At the ML-DFT (r2SCAN) level, Mn2Ni [Cmmm] shows a largest atomic magnetic moment of 3.72 Bohr magnetons.
At the ML-DFT-PBEsol level, MoFe3Zn6Si2 [P4/nmm] shows a largest atomic magnetic moment of 1.73 Bohr magnetons.